Rough figures, taken from calculations and perturbed at random.

Checked the approximate HSE06 binding energy (Fermi level at the valence band maximum, energy cost of separating the pair) for an aluminum–arsenic divacancy (Vac<sub>Al</sub>–Vac<sub>As</sub>) in aluminium arsenide (remark: v_Al(+1) can rearrange into a lower defect; v_Al can rearrange into a lower defect) and got 1.24 eV.
Modelling the C–Ga complex (C<sub>Ge</sub>–Ga<sub>Ge</sub>) in germanium with approximate HSE06, one finds that the binding energy (neutral defects, energy cost of separating the pair) is about 0.48 eV.
For the Ca–H complex (Ca<sub>Hf</sub>–H<sub>i</sub>) in monoclinic hafnium dioxide (remark: the host may rearrange around Ca_Hf(0)), the binding energy (neutral defects, energy cost of separating the pair) expected from approximate HSE06 is 4.8 eV.
Result for the C–Li complex (C<sub>O</sub>–Li<sub>i</sub>) in monoclinic hafnium dioxide, approximate r2SCAN level, binding energy (C<sub>O</sub>′′ + Li<sub>i</sub><sup>•</sup> ⇌ (C<sub>O</sub>-Li<sub>i</sub>)′, energy cost of separating the pair): 0.53 eV.
The segregation energy per defect that approximate r2SCAN (Ansatz, on a learned potential's structure, coarse mesh) assigns to the C-doped Ru (10-11) grain boundary (dopant at interstitial position 3, cell enlarged 2-fold) is -0.20 eV.
For the GaN/In<sub>0.25</sub>Al<sub>0.6875</sub>Ga<sub>0.0625</sub>N heterojunction, strained to GaN (0001) (remark: this method failed a lab check: barrier for holes), the valence band discontinuity ΔE<sub>v</sub> (positive if higher in the first layer) at the approximate HSE06 + SOC level of theory is 0.18 eV.
Question: For migration of the K interstitial in aluminium oxide (C2/m, monoclinic, θ-phase, +1 charge state), what is the E<sub>m</sub> along [0 1 0] in approximate r2SCAN? Answer: about 0.04 eV.
Within approximate HSE06, the binding energy (C<sub>O</sub><sup>•</sup> + F<sub>O</sub><sup>•</sup> ⇌ (C<sub>O</sub>-F<sub>O</sub>)<sup>••</sup>, energy cost of separating the pair) for the C–F complex (C<sub>O</sub>–F<sub>O</sub>) in polar orthorhombic hafnium dioxide (Pca2<sub>1</sub>, orthorhombic) comes to about 0.15 eV.
